Estimates, from a fitted model

For each compound: ML-estimated elastic constant C44 [GPa]; ML-estimated heat of formation [eV atom⁻¹]; ML-estimated bulk modulus [GPa]
Si(TaSn)6, 73, -0.19, 140
PtSe, 23.6, -0.32, 100
B0.02C0.98, 372, -0.01, 390
Zr(MoSe4)2, 18.2, -0.62, 27
DySn2Ir2, 46.7, -0.66, 140
Y4Si3, 42.3, -0.85, 79
RbBaF3, 14.0, -3.64, 38
NbTiRh, 67, -0.52, 200